compound & space group & case & method & remark & result \\
\hline
K$_{32}$Mn$_7$NbO$_{32}$ & P1 & - & ML-r2SCAN+U & - & modulus of elasticity 41 GPa \\
Ba$_2$In$_3$Pt$_4$Sb & P$\bar{4}$m2 & - & ML-r2SCAN & - & estimated band gap including spin-orbit coupling 0.0 eV \\
Ba2SrPt4Sb3 & P-4m2 & - & ML-r2SCAN+rVV10 & - & width of the hyperbolic region 0.00 eV \\
BiO$_{24}$Pb$_9$Pd$_3$V$_3$ & P$\bar{6}$2m & - & ML-r2SCAN+U & - & phonon cut-off frequency ν$_{max}$ 909 1/cm \\
In$_3$Ir$_2$Mg$_4$ & C2/m & - & ML-r2SCAN & - & interband imaginary permittivity ε″ at 1.5 eV 19 \\
Ag$_3$Al$_3$Mg & R$\bar{3}$ & - & ML-r2SCAN & - & volume 18 Å^3/atom \\
Br$_4$I$_2$K$_2$W & Pmmn & - & ML-r2SCAN+U+rVV10 shifted to the HSE06 gap & - & linear absorption coefficient (direct transitions, 589 nm) 2 per μm \\
Cd(0001) on MoB2(10−14) (rhombohedral MoB2 structure) & - & - & ML-r2SCAN+rVV10 & this method failed a lab check & Young contact angle θ$_Y$ 0 ° \\
AsIRb$_4$ & I4$_1$/amd & - & ML-r2SCAN+rVV10 & - & density 3.2 g/cm^3 \\
Br$_{18}$Cu$_3$Mn$_2$Sn & P$\bar{3}$1m & - & ML-r2SCAN+U+rVV10 & - & magnetisation μ$_{0M}$ 0.08 T \\
CaZnGeO4 & P3m1 & - & ML-r2SCAN & - & ratio of bulk modulus to shear modulus 3.1 \\
Ca$_8$Mg$_3$S$_7$SeTe$_3$ & R3 & at 300 K & ML-r2SCAN+rVV10 & - & median velocity of the phonons responsible for heat conduction 2.6 km s⁻¹ \\
RuNiRhIr & Pmmm & - & ML-r2SCAN & - & spin polarization of the current -12 % \\
SbSc$_3$Se$_2$ & I4/mmm & - & ML-r2SCAN+rVV10 & - & average speed of sound 3.3 km s⁻¹ \\
AgIrPd$_6$ & P4/mmm & - & ML-r2SCAN & - & interband imaginary permittivity ε″ at 5 eV 4.7 \\
Co$_2$Ir$_2$La$_3$Si$_4$ & Immm & - & ML-r2SCAN & - & resistivity–mean free path product (ρλ) 25 ×10⁻¹⁶ Ω m² \\